# Properties predicted by machine learning for possibly hypothetical materials (not first-principles results)

Crystal	Space group	System	Theory	Remark	Result
ScRu on SiGe(001)	-	-	ML-r2SCAN with HSE06 band edges	this method failed a lab check	Schottky barrier height for electrons 0.43 eV
cubic Gd2Ni2O5	Pn-3m	-	ML-r2SCAN+U	-	estimated band gap 1.26 eV
Zn0.375Cd0.625Se/Al0.0625Ga0.9375As0.5625Sb0.4375 heterojunction (substrate: GaAs(110))	-	-	ML-HSE06 + spin-orbit coupling	this method failed a lab check	valence band lineup (Zn0.375Cd0.625Se measured from Al0.0625Ga0.9375As0.5625Sb0.4375) -1.25 eV
V15AuC8	Cm	(010) surface	ML-r²SCAN	-	workfunction 3.70 eV